Machine-learning estimates for known or invented materials (not calculations).

Compound & Space group & Method & Remark & Result \\
\hline
interface of β-Al$_{0.25}$In$_{0.25}$Ga$_{1.5}$O$_{3}$ with β-(Al$_{0.75}$In$_{0.25}$)$_{2}$O$_{3}$, pseudomorphic on β-Al$_{0.75}$In$_{0.5}$Ga$_{0.75}$O$_{3}$(001) & - & an ML model of a dielectric-dependent hybrid + SOC & this method failed a lab check & conduction band offset E$_{c}$(β-Al$_{1.5}$In$_{0.5}$O$_{3}$) − E$_{c}$(β-Al$_{0.25}$In$_{0.25}$Ga$_{1.5}$O$_{3}$) 0.78 eV \\
(10-10) Na$_{2}$Y$_{2}$Zn$_{15}$ surface & R-3m, No. 166 & ML-r²SCAN+rVV10 & - & surface energy per unit area 1.18 J/m^2 \\